Surrogate-model predictions

- polar orthorhombic HfO2, complex of substitutional magnesium on the hafnium sublattice and a Mn_i interstitial: ML-HSE06 binding energy of the complex formed via Mg_Hf(-2) + Mn_i(+1) → Mg_Hf–Mn_i(-1) 1.03 eV